Properties predicted by machine learning for real and hypothetical materials (not calculations):

Calculations on O/S site exchange in HfOS (space group Cmce, #64) (charge: 0) with ML-DFT-r2SCAN yield an energy cost of swapping two nearby atoms of 2.83 eV. Calculations on Ge/Hf site exchange in Hf2Ge (space group P-62m, #189) (charge: 0) with ML-DFT-r2SCAN yield an energy cost of swapping two nearby atoms of 4.56 eV. With ML-DFT-r2SCAN, we obtain for Bi/Ti site exchange in Bi2TiO5 (space group Pnma, #62) (charge: 0) an energy cost of swapping two nearby atoms of 1.84 eV. With ML-DFT-r2SCAN, we obtain for Cr/Fe site exchange in Hf2CrFe3 (space group P6_3/mmc, #194) (charge: 0) an energy cost of swapping two nearby atoms of 0.02 eV. Calculations on Al/Sc site exchange in ScAl3N4 (space group Cm, #8) (charge: 0) with ML-DFT-r2SCAN yield an energy cost of swapping two nearby atoms of -0.77 eV. Calculations on Sc/In site exchange in ScInO3 (space group Pna2_1, #33) (charge: 0) with ML-DFT-r2SCAN yield an energy cost of swapping two nearby atoms of 0.13 eV. Calculations on Au and Ca on each other's sites in Ca2AuCl (space group Cmcm) (charge: 0) with ML-DFT-r2SCAN yield an energy cost of swapping two nearby atoms of 3.06 eV. Calculations on Ag/Ga site exchange in Pd5AgGa (space group P4/mmm, #123) (charge: 0) with ML-DFT-r2SCAN yield an energy cost of swapping two nearby atoms of 0.10 eV. With ML-DFT-r2SCAN, we obtain for In/Nb site exchange in InNb3S6 (space group P6_3/mcm, #193) (charge: 0) an energy cost of swapping two nearby atoms of 3.72 eV. Calculations on Mo/Ca site exchange in Ca2Mo3Si4 (space group P2_1/c, #14) (charge: 0) with ML-DFT-r2SCAN yield an energy cost of swapping two nearby atoms of 2.72 eV. With ML-DFT-r2SCAN, we obtain for Na and Ba on each other's sites in NaBa3SbO6 (space group R-3c) (charge: 0) an energy cost of swapping two nearby atoms of 1.49 eV. Calculations on Al/Mn site exchange in Mn2Al9 (space group Cmcm, #63) (charge: 0) with ML-DFT-r2SCAN yield an energy cost of swapping two nearby atoms of 1.14 eV. With ML-DFT-r2SCAN, we obtain for Y and Sc on each other's sites in ScY3Ge2S2 (space group P3m1) (charge: 0) an energy cost of swapping two nearby atoms of 0.07 eV. With ML-DFT-r2SCAN, we obtain for Ti and Pt on each other's sites in TiPt6Cu5 (space group Cmmm) (charge: 0) an energy cost of swapping two nearby atoms of 1.03 eV. With ML-DFT-r2SCAN, we obtain for Ca/Mn site exchange in Ca2Mn3O8 (space group C2/m, #12) (charge: 0) an energy cost of swapping two nearby atoms of 4.02 eV. With ML-DFT-r2SCAN, we obtain for Hg/In site exchange in Sr11In3Hg4 (space group Fm-3m, #225) (charge: 0) an energy cost of swapping two nearby atoms of 0.21 eV. Calculations on Os/Sn site exchange in OsSn (space group P2_13, #198) (charge: 0) with ML-DFT-r2SCAN yield an energy cost of swapping two nearby atoms of 2.50 eV. Calculations on K/Fe site exchange in KFeH4P4O14 (space group P-1, #2) (charge: 0) with ML-r2SCAN+U yield an energy cost of swapping two nearby atoms of 3.58 eV. With ML-DFT-r2SCAN, we obtain for In/La site exchange in antiperovskite La3InC (charge: 0) an energy cost of swapping two nearby atoms of 3.57 eV. Calculations on Al/Pt site exchange in ScPt2Al (space group P6_222, #180) (charge: 0) with ML-DFT-r2SCAN yield an energy cost of swapping two nearby atoms of 2.17 eV. With ML-DFT-r2SCAN, we obtain for Rb/Zr site exchange in Rb2ZrN2 (space group Immm, #71) (charge: 0) an energy cost of swapping two nearby atoms of 3.39 eV. Calculations on Li/Mn site exchange in LiMnF3 (space group R3c, #161) (charge: 0) with ML-r2SCAN+U yield an energy cost of swapping two nearby atoms of 0.31 eV. Calculations on Nb and V on each other's sites in NbVO5 (space group P21/c) (charge: 0) with ML-DFT-r2SCAN yield an energy cost of swapping two nearby atoms of 1.37 eV. Calculations on Sb/Y site exchange in YSbSe3 (space group R3m, #160) (charge: 0) with ML-r2SCAN+rVV10 yield an energy cost of swapping two nearby atoms of -0.14 eV. With ML-DFT-r2SCAN, we obtain for C/N site exchange in Sc8C3N4 (space group R-3m, #166) (charge: 0) an energy cost of swapping two nearby atoms of -0.35 eV. With ML-DFT-r2SCAN, we obtain for Al/W site exchange in W4Al23 (space group P6_3/mmc, #194) (charge: 0) an energy cost of swapping two nearby atoms of 1.56 eV. Calculations on Se/O site exchange in BaSeO3 (space group Pnma, #62) (charge: 0) with ML-DFT-r2SCAN yield an energy cost of swapping two nearby atoms of 4.96 eV. Calculations on Ti/Si site exchange in TiSi (space group Pnma, #62) (charge: 0) with ML-DFT-r2SCAN yield an energy cost of swapping two nearby atoms of 4.57 eV. With ML-DFT-r2SCAN, we obtain for Al/Co site exchange in Al6In4Co7Pt (space group I4/mmm, #139) (charge: 0) an energy cost of swapping two nearby atoms of 0.89 eV. With ML-r2SCAN+U, we obtain for Na/Ni site exchange in NaNi4O8 (space group R-3m, #166) (charge: 0) an energy cost of swapping two nearby atoms of 2.47 eV. Calculations on Si/Ti site exchange in Ti3SiC2 (space group P6_3/mmc, #194) (charge: 0) with ML-DFT-r2SCAN yield an energy cost of swapping two nearby atoms of 3.72 eV. Calculations on Nb/Cu site exchange in NbCuTe5 (space group Cmcm, #63) (charge: 0) with ML-r2SCAN+rVV10 yield an energy cost of swapping two nearby atoms of 2.34 eV.